Compound	Method	Remark	Result
Al0.375Ga0.625As/Ge heterojunction, coherently strained to (001)-oriented GaAs	ML-HSE06 + SOC	this method failed a lab check	conduction band offset ΔE_c (positive if lower in Al0.375Ga0.625As) -0.25 eV
Al0.375Ga0.625P/Al0.5625Ga0.4375P on GaP(001)	ML-HSE06 + SOC	this method failed a lab check	conduction band offset ΔE_c (positive if lower in Al0.375Ga0.625P) -0.12 eV
ZnS0.4375Se0.5625/MgSe0.75Te0.25 heterojunction, coherently strained to (001)-oriented MgSe0.5Te0.5	ML-HSE06 + SOC	this method failed a lab check	conduction band offset ΔE_c (positive if lower in ZnS0.4375Se0.5625) 0.83 eV
In0.125Ga0.875N/Mg0.125Zn0.875O heterojunction, coherently strained to (10−10)-oriented Hg0.0625Mg0.9375O	ML-HSE06 + SOC	this method failed a lab check	conduction band offset ΔE_c (positive if lower in In0.125Ga0.875N) 0.14 eV
Al0.1875Ga0.8125As0.75Sb0.25/In0.3125Al0.6875As0.625P0.375 heterojunction, coherently strained to (110)-oriented GaAs0.5625P0.4375	ML-HSE06 + SOC	this method failed a lab check	conduction band offset ΔE_c (positive if lower in Al0.1875Ga0.8125As0.75Sb0.25) -0.19 eV
In0.625Al0.375P/GaAs0.875Sb0.125 heterojunction, coherently strained to (001)-oriented AlAs	ML-HSE06 + SOC	this method failed a lab check	conduction band offset ΔE_c (positive if lower in In0.625Al0.375P) -0.36 eV
Al0.75Ga0.25Sb/In0.875Al0.0625Ga0.0625As on InAs(001)	ML-HSE06 + SOC	this method failed a lab check	conduction band offset ΔE_c (positive if lower in Al0.75Ga0.25Sb) -1.29 eV
GaSb/Al0.3125Ga0.6875Sb heterojunction, coherently strained to (001)-oriented InP	ML-HSE06 + SOC	this method failed a lab check	conduction band offset ΔE_c (positive if lower in GaSb) 0.02 eV